Estimates, from a fitted model

# ML-estimated band gap [eV]; ML-estimated coefficient of thermal conductivity [W/(m K)]; ML-estimated bulk modulus [GPa]; ML-estimated enthalpy of formation [eV/atom]
BaSn(FeO3)2 2.07 3.57 130 -2.1
V2Co4S6O21 2.69 2.38 54 -1.6
Cu0.32Bi1.6Sb0.4Se3 0.64 0.58 40 -0.31
ZnAg6Se3.2S0.8 0.87 0.255 56 -0.25
In8S3.08Te11.92 1.12 0.65 25 -0.38
RbSmHgTe3 1.62 0.56 23 -1.1
Rb2NaCeCl6 3.65 0.82 20 -2.4
Ga0.1Ge0.9V4S8 0.34 2.24 80 -1.0